Rough figures, taken from calculations and perturbed at random

compound & space group & case & functional & remark & result \\
\hline
wurtzite GaN & - & P on N's site next to interstitial H & approximate HSE06 & - & reaction energy gain for P_N(0) + H_i(-1) → P_N–H_i(-1) 0.19 eV \\
monoclinic ZrO2 & - & N on O's site next to N on O's site & approximate HSE06 & - & complex binding energy, N_O(-1) + N_O(-1) → N_O–N_O(-2) -0.72 eV \\
HfZrO4 & Pc & nearest-neighbor pair of Y at a Zr site and a N atom occupying an O site, an ordered alloy & approximate HSE06 & the host may rearrange around N_O–Y_Zr(+6); N_O–Y_Zr(+6) may not be converged; the host may rearrange around N_O(+5); N_O(+5) may not be converged; the host may rearrange around Y_Zr(+1) & pair binding energy (N_O(+5) + Y_Zr(+1) → N_O–Y_Zr(+6)) 1.19 eV \\
wurtzite ZnO & - & Ga_Zn-N_O complex & approximate HSE06 & - & pair binding energy for a Fermi level at mid-gap 0.57 eV \\
zinc-blende GaSb & - & nearest-neighbor pair of silicon replacing an antimony atom and gallium replacing an antimony atom & approximate HSE06 & - & binding energy at E_F = the conduction band's bottom -0.71 eV \\
anatase TiO2 & I41/amd & Mg_Ti-Y_Ti pair & approximate HSE06 & the host may rearrange around Mg_Ti–Y_Ti(+1); a lower state of Mg_Ti–Y_Ti(+1) may be missing; the host may rearrange around Y_Ti(+1) & binding energy (positive if they attract) (Mg_Ti(0) + Y_Ti(+1) → Mg_Ti–Y_Ti(+1)) 0.91 eV \\
monoclinic HfO2 & - & Cu interstitial beside C on the O site & approximate HSE06 & C_O–Cu_i(+7) may not be converged; the host may rearrange around C_O(+6); C_O(+6) may not be converged; a level of C_O–Cu_i may be missing & charge-conserving binding energy for C_O(+6) + Cu_i(+1) → C_O–Cu_i(+7) -0.27 eV \\
C & Fd-3m & interstitial C and substitutional Ge on the C site on neighbouring sites & approximate HSE06 & - & binding energy (positive if they attract) (Ge_C(0) + C_i(-1) → Ge_C–C_i(-1)) 2.54 eV \\
4H-SiC & - & P_Si substitutional defect as a nearest neighbour of a single F interstitial & approximate HSE06 & - & binding energy with the Fermi level at mid-gap 0.42 eV \\
crystalline InGaZnO4, with Ga and Zn ordered in rows & - & Sn_In-V_Zn complex & approximate HSE06 & Sn_In–v_Zn can rearrange into a lower defect & complex binding energy with E_F at mid-gap 0.56 eV \\
theta-Al2O3 & - & nearest-neighbour pair of a single Hf atom replacing Al and a single H interstitial & approximate HSE06 & - & stabilization energy of the pair in Hf_Al(-1) + H_i(-1) → Hf_Al–H_i(-2) 0.17 eV \\
wurtzite AlN & P63mc & C atom occupying a N site paired with substitutional Ga on the Al sublattice & approximate HSE06 & - & binding energy with pair and constituents neutral 0.56 eV \\
In0.5Ga0.5As, with In and Ga in alternate (001) planes (the real alloy is mostly random) & - & Te-on-As substitution next to Te occupying one As site & approximate HSE06 & - & binding energy (positive if they attract) (Te_As(+1) + Te_As(+1) → Te_As–Te_As(+2)) -0.25 eV \\
sinoite (Si2N2O) & - & C_N substitutional defect adjacent to the B-on-Si substitution & approximate HSE06 & B_Si–C_N can rearrange into a lower defect & charge-neutral pair binding energy 0.26 eV \\
germanium & - & O at an interstitial site paired with In on the Ge sublattice at nearest-neighbour distance & approximate HSE06 & - & complex binding energy for total charge -1 0.1 eV \\
cubic Y2O3 & - & Al_Y-Hf_Y pair & approximate HSE06 & - & binding energy (positive if they attract) (between neutral defects) 0.57 eV \\